# Approximate values from a learned model for materials that may not exist

* Cd0.375Zn0.625Se–GaAs heterointerface (substrate: GaP(001)): ML-HSE06 + spin-orbit coupling (remark: this method failed a lab check) valence band lineup (first layer measured from the second layer) -0.79 eV
* ZrTiWO7 (P21/c, monoclinic), absolute temperature 300 K: ML-DFT (r2SCAN) isotopically pure lattice thermal conductivity 2.69 W m-1 K-1
* Li2CuH2 (I4/mmm, tetragonal): ML-DFT (PBEsol) electrical resistivity at 300 K 7.6 μΩ·cm
* BiAsSe3 (P21/m, monoclinic), (10-1) facet: ML-r2SCAN+rVV10 E_vac − E_VBM 5.40 eV
* Fm-3m CeO2(110) on Pna21 ZnGeN2(010): ML-r2SCAN+rVV10 with HSE06 band edges valence band lineup (film measured from the substrate) -1.39 eV
* YAlTeS (R3m): ML-hybrid DFT (HSE06) predicted bandgap energy 0.64 eV
* 2L-AuRbBr4: ML-r2SCAN+rVV10 (remark: this method failed a lab check) work of adhesion (W_ad) 0.228 J/m^2
* melt-quenched amorphous Si-Ta-O (cation ratio Si:Ta = 85:15): an ML model of a learned potential dens. 2.93 g/cm³
* BaSr2Ge3N6 (I-43m, cubic), native Ba interstitial: ML-hybrid DFT (HSE06) (remark: further charges may be stable) ε(+1/0) − E_v 2.97 eV
* Os (0001)/BaWO4 (101) interface: ML-r2SCAN+rVV10 with HSE06 band edges Schottky barrier Φ_n 2.52 eV
* Ac2LaAs2P (P21, monoclinic): ML-r2SCAN+rVV10 r2SCAN-BTE orientationally averaged lattice thermal conductivity at room temperature in the isotopically pure limit 4.6 W m-1 K-1
* P63/mmc BN(0001) on F-43m ZnSe(100): ML-r2SCAN+rVV10 with HSE06 band edges valence band lineup (film measured from the substrate) -1.66 eV
* Ni2GaS3 (Pnma, orthorhombic): ML-DFT (r2SCAN) shear modulus μ 33.6 GPa
* RbBeAs2Se (R-3, rhombohedral), absolute temperature 300 K: ML-r2SCAN+rVV10 isotopically pure lattice thermal conductivity 1.73 W m-1 K-1
* PtGe/ZnO (000-1): ML-r2SCAN with HSE06 band edges (remark: this method failed a lab check) Schottky barrier Φ_n 0.15 eV
* amorphous As44Ge22S34: ML-DFT (r2SCAN) (remark: a learned potential made the glass) ε(0) 11.8
* Pr3Er2AlFe9Si2 (Cm): ML-DFT (r2SCAN) shear modulus μ 47.0 GPa
* CaNi2Cu2Al (Cmmm, orthorhombic): ML-DFT (r2SCAN) electrical resistivity at 300 K 9.8 μΩ·cm
* LaInS3 (Pnma, orthorhombic), vacant La site, growth conditions most conducive to defect formation: ML-r2SCAN with HSE06 band edges (remark: further charges may be stable) defect formation energy with E_F halfway between the VBM and CBM 1.76 eV
* NiAl (110)/TaB (101) interface: ML-r2SCAN+rVV10 (remark: this method failed a lab check) separation work 3.60 J/m^2
* LiTi2N3 (C2/c, monoclinic), interstitial H atom, growth conditions most conducive to defect formation: ML-r2SCAN with HSE06 band edges (remark: further charges may be stable) defect formation energy with E_F halfway between the VBM and CBM 0.63 eV
* Au2RuO5 (Amm2, orthorhombic), (113) facet: ML-DFT (PBEsol) work function 6.11 eV
* β-Al1.5In0.5O3/β-Ga2O3 on β-Al0.75In0.5Ga0.75O3(001): an ML model of a dielectric-dependent hybrid + spin-orbit coupling (remark: this method failed a lab check) valence band lineup (first layer measured from the second layer) -0.34 eV
* CsNpPuO6 (C2/m, monoclinic), (100) facet, from the bulk band edges: ML-hybrid DFT (HSE06) E_vac − E_VBM 4.81 eV